Ce3Rb4S8Sc [R-3m], T/K = 300
functional: ML-r2SCAN+rVV10
lattice thermal conductivity κ_pure of isotopically pure material: 2.6 W/m·K